## KRbSO4 (P21/m)
ML-r²SCAN results
m<sub>e</sub>*: 0.53 m_e